Estimates for ideal, clean interfaces

## L12 TmIn3(111) covered by orthorhombic Ru5Si3(010)
surrogate r²SCAN+rVV10 results
work per unit area to separate the interface into two free surfaces: 2.8 J m-2